Surrogate-model predictions

When C occupying one Hf site with a single W atom replacing Hf as its nearest neighbour in m-HfO2 is calculated with ML-predicted HSE06, the pair binding energy at total charge -5 is 0.18 eV.